{"compound": "monolayer WSSe (Se side down) on Ir(100)", "method": "ML-r2SCAN+rVV10", "work of adhesion W_adh for rigid separation [J/m2]": 1.4}